# Estimates from a network trained on simulations (not simulated directly)

| Formula | Method | Remark | Result |
|---|---|---|---|
| interface of Sr0.5Pb0.5TiO3 with K0.5Na0.5NbO3, strained to CaHfO3 (001) | an ML model of a dielectric-dependent hybrid with spin–orbit coupling | this method failed a lab check | valence band discontinuity ΔE_v (positive if higher in Sr0.5Pb0.5TiO3) 0.85 eV |
| interface of SrGeO3 with BiAl0.5Sc0.5O3, strained to AgTaO3 (001) | an ML model of a dielectric-dependent hybrid with spin–orbit coupling | this method failed a lab check | valence band discontinuity ΔE_v (positive if higher in SrGeO3) -0.75 eV |